Surrogate-model predictions

crystal & symmetry & case & method & binding energy E_b for (Mn_Hf-S_O)′′′ formed from Mn_Hf′′′ + S_O× (energy released on pairing) [eV] \\
\hline
monoclinic hafnium oxide & P21/c & Mn_Hf-S_O associate & ML-DFT-HSE06 & 1.12 \\